Values estimated by a neural network for materials that may not exist.

[ML-r2SCAN+rVV10] Ti3O(0001) on Zr5Al3C(10-10) (remark: this method failed a lab check): work of separation = 3.8 J/m²
[ML-r2SCAN+rVV10] Ni3Ge(111) on PdS2(001) (remark: this method failed a lab check): work of separation = 1.5 J/m²
[ML-r2SCAN+rVV10] hexagonal C(0001) on cubic ZnS(111)B, fit 2 (remark: this method failed a lab check): work of separation = 0.4 J/m²
[ML-r2SCAN+rVV10] BeF2(10-10) on ScNbO4(010) (remark: this method failed a lab check): work of separation = 1.6 J/m²
[ML-r2SCAN+rVV10] Immm Na2PtO2(010) on P4/mmm Sr2Nb5O9(001) (remark: this method failed a lab check): work of separation = 1.4 J/m²
[ML-r2SCAN+rVV10] Rb2Se3(110) on KNdTe2(0001) (remark: this method failed a lab check): work of separation = 0.4 J/m²
[ML-r2SCAN+rVV10] Im-3m Li(110) on P-4m2 HgCdTe2(001) [zincblende (100)] (remark: this method failed a lab check): work of separation = 1.4 J/m²
[ML-r2SCAN+rVV10] Fm-3m NiSi2(111) on R-3m NaScO2(10-14) (remark: this method failed a lab check): work of separation = 1.0 J/m²